GaLiO8W2 in P2/c, Si incorporated on the Ga sublattice
functional: ML-r²SCAN with HSE06 band edges
remark: further charges may be stable
transition level ε(+/0) measured from the VBM: 3.86 eV